Estimated by a model fitted to DFT

Calculations on the nearest-neighbour pair of the Cu interstitial and an empty Si lattice site in alpha-quartz SiO2 (P3221) with surrogate HSE06 yield a binding energy for v_Si(-3) + Cu_i(+1) → v_Si–Cu_i(-2) of 5.61 eV. Calculations on Y substituting for Ga paired with interstitial N in wurtzite GaN (P63mc) with ML-predicted HSE06 (remark: shallow levels aren't counted) yield a transition level below conduction band (+1/0) of 1.49 eV.